# Predictions of a model fitted to DFT for known or invented materials (not calculations)

ScFeB4 (Pbam) by ML-r2SCAN meta-GGA (remark: probably metallic, and in good metals electrons carry most of the heat) -> minimum lattice thermal conductivity 3.07 W/(m K)
Nb2CrRu (Fm-3m) by ML-r2SCAN meta-GGA (remark: probably metallic, and in good metals electrons carry most of the heat) -> minimum lattice thermal conductivity 1.15 W/(m K)
IrScPd6 (P4/mmm) by ML-r2SCAN meta-GGA (remark: probably metallic, and in good metals electrons carry most of the heat) -> minimum lattice thermal conductivity 0.87 W/(m K)
HgPd4 (R-3m) by ML-r2SCAN meta-GGA (remark: probably metallic, and in good metals electrons carry most of the heat) -> minimum lattice thermal conductivity 0.655 W/(m K)
La4Mg8InGa6Pd (P-4m2) by ML-r2SCAN meta-GGA (remark: probably metallic, and in good metals electrons carry most of the heat) -> minimum lattice thermal conductivity 0.643 W/(m K)
FeHf6Ge (P4/mmm) by ML-r2SCAN meta-GGA (remark: probably metallic, and in good metals electrons carry most of the heat) -> minimum lattice thermal conductivity 0.588 W/(m K)
Cr7GeN2 (P4/mmm) by ML-r2SCAN meta-GGA (remark: probably metallic, and in good metals electrons carry most of the heat) -> minimum lattice thermal conductivity 1.47 W/(m K)
Ho4NiGa12 (P2_1/c) by ML-r2SCAN meta-GGA (remark: probably metallic, and in good metals electrons carry most of the heat) -> minimum lattice thermal conductivity 0.784 W/(m K)
Y3MgGa2 (Cmmm) by ML-r2SCAN meta-GGA (remark: probably metallic, and in good metals electrons carry most of the heat) -> minimum lattice thermal conductivity 0.665 W/(m K)
Zr4AuAs (P4/mcc) by ML-r2SCAN meta-GGA (remark: probably metallic, and in good metals electrons carry most of the heat) -> minimum lattice thermal conductivity 0.731 W/(m K)
Sr2ScSnO6 (Fm-3m) by ML-r2SCAN meta-GGA (remark: probably metallic, and in good metals electrons carry most of the heat) -> minimum lattice thermal conductivity 1.37 W/(m K)
Sr4Ca2Si12Au3O9 (P-4m2) by ML-r2SCAN meta-GGA (remark: probably metallic, and in good metals electrons carry most of the heat) -> minimum lattice thermal conductivity 1.04 W/(m K)